Machine-learning estimates, not calculations

According to estimated r2SCAN+rVV10, TaP (001) (I4_1md)/IrF3 (10-14) (R-3c) (remark: this method failed a lab check: work of separation) has a W_sep of 4.46 J/m2.

At the estimated r2SCAN+rVV10 level, LaCuO3 (11-20) (R-3c)/TiH2 (112) (I4/mmm) shows a W_sep of 4.35 J/m2.